| Compound | Functional | Remark | Material density [g cm⁻³] |
|---|---|---|---|
| 50Ga₂O₃–37B₂O₃–13Al₂O₃ glass (mol%) | ML-r2SCAN+rVV10 | a learned potential made the glass | 3.82 |